Machine-learning estimates for possibly hypothetical materials:

A dilute Fe solute in Y in Fd-3m was studied in ML-DFT (r2SCAN), where its ΔH_sol (elemental solute reference) equals 1.13 eV.
Within ML-DFT (r2SCAN), an isolated Y solute atom in hexagonal close-packed Os is found to have a ΔH_sol (elemental solute reference) of 2.52 eV.
Within ML-DFT (r2SCAN), a dilute Pt solute in Pd in I4/mmm is found to have a ΔH_sol (elemental solute reference) of -0.08 eV.
An isolated La solute atom in Zr in P63/mmc was studied in ML-DFT (r2SCAN), where its ΔH_sol (elemental solute reference) equals 0.73 eV.